A fitted model's guesses for materials that may not exist

ML-LDA run on Ti₂ScB₂N₂ (P6₃/mmc), (10-13) slab finished: electron work function = 3.88 eV